Machine-learning estimates, not calculations

The F_O-N_O complex in cubic scandium oxide [Ia3̄, cubic] was studied in surrogate HSE06 (remark: shallow levels aren't counted), where its transition level above valence band (+2/+1) equals 1.69 eV.
Within estimated HSE06, the Sb_Zn-Zn_Se complex in zinc-blende ZnSe (remark: shallow levels aren't counted) is found to have a transition level above valence band (+1/0) of 1.79 eV.
Ge interstitial migration in wurtzite gallium nitride (q=0) was studied in ML-HSE06, where its migration barrier equals 1.17 eV.
Within ML-HSE06, the F_O-Re_Zr complex in monoclinic ordered Hf₀.₅Zr₀.₅O₂ [Pc, monoclinic] (ordered alloy) is found to have a binding energy (positive if they attract) (F_O(+1) + Re_Zr(+3) → F_O–Re_Zr(+4)) of -0.5 eV.
Hf interstitial migration in β-silicon nitride (q=+1) was studied in ML-predicted HSE06, where its migration barrier equals 0.94 eV.
Within ML-HSE06, Cu interstitial migration in monoclinic zirconia (q=0) is found to have a migration barrier of 1.85 eV.
Vanadium (V, which isn't a vacancy) on Si's site next to vanadium (V, which isn't a vacancy) on Si's site in 4H-SiC [P63mc] was studied in ML-predicted HSE06 (remark: shallow levels aren't counted), where its transition level above valence band (+2/+1) equals 0.45 eV.
Within surrogate r²SCAN, N interstitial migration in rhombohedral lanthanum aluminate (q=+3) is found to have a migration barrier of 0.92 eV.
Within ML-predicted HSE06, Ga on Zn's site next to Nb on Zn's site in InGaZnO4 [P2/m] (an ordered alloy) (remark: shallow levels aren't counted) is found to have a transition level above valence band (+3/+2) of 2.29 eV.
The P_Ge-Sr_Ge complex in alpha-quartz germanium dioxide [P3₁21, trigonal] was studied in ML-HSE06 (remark: shallow levels aren't counted), where its transition level above valence band (+1/0) equals 1.65 eV.
Within estimated HSE06, the P_O-P_O complex in α-beryllium oxide is found to have a binding energy (positive if they attract) (between neutral defects) of 2.52 eV.
Within ML-predicted HSE06, Nb on Hf's site next to interstitial Be in HfO2 [Pca21] (remark: shallow levels aren't counted) is found to have a transition level above valence band (-2/-3) of 5.49 eV.
The Re_W-Kᵢ complex in 2H-tungsten disulfide was studied in ML-estimated HSE06 (remark: shallow levels aren't counted), where its transition level above valence band (+1/0) equals 0.96 eV.
Within surrogate HSE06, the Zn_Ge-Cuᵢ complex in germanium-I is found to have a binding energy (positive if they attract) (Zn_Ge(-2) + Cu_i(+1) → Zn_Ge–Cu_i(-1)) of 0.77 eV.
The Ge_In-Ta_In complex in cubic indium oxide was studied in ML-HSE06, where its binding energy (positive if they attract) (Ge_In(+1) + Ta_In(+2) → Ge_In–Ta_In(+3)) equals -0.49 eV.
The O_N-Niᵢ complex in wurtzite aluminum nitride [P6₃mc, hexagonal] was studied in ML-predicted HSE06, where its binding energy (positive if they attract) (O_N(+1) + Ni_i(+1) → O_N–Ni_i(+2)) equals -0.7 eV.
Within estimated HSE06, the Cl_O-Cᵢ complex in theta-alumina (remark: shallow levels aren't counted) is found to have a transition level above valence band (0/-1) of 4.34 eV.
Ge on Si's site next to P on Si's site in alpha-quartz SiO2 [P3221] was studied in ML-predicted HSE06, where its binding energy (positive if they attract) (Ge_Si(0) + P_Si(+1) → Ge_Si–P_Si(+1)) equals 0.09 eV.
Within ML-estimated HSE06, the Nb_Mo-Ti_Mo complex in 2H-molybdenum disulfide [P6₃/mmc, hexagonal] is found to have a binding energy (positive if they attract) (between neutral defects) of -0.05 eV.
The F_O-Clᵢ complex in tetragonal hafnium silicate (HfSiO₄) [I4₁/amd, tetragonal] was studied in ML-estimated HSE06 (remark: shallow levels aren't counted), where its transition level above valence band (0/-2) equals 5.97 eV.
In interstitial migration in zircon-type ZrSiO₄ (q=+3) was studied in ML-predicted HSE06, where its migration barrier equals 0.46 eV.
Mo on La's site next to Sc on La's site in hexagonal La2O3 [P-3m1] was studied in ML-estimated HSE06 (remark: shallow levels aren't counted), where its transition level above valence band (0/-1) equals 4.32 eV.
C on O's site next to Mn on Ga's site in β-Ga2O3 [C2/m] was studied in surrogate HSE06, where its binding energy (positive if they attract) (C_O(+3) + Mn_Ga(0) → C_O–Mn_Ga(+3)) equals 1.46 eV.
The Hf_Ca-Re_Ca complex in cubic calcium fluoride was studied in ML-predicted HSE06 (remark: shallow levels aren't counted), where its transition level above valence band (+4/+3) equals 3.6 eV.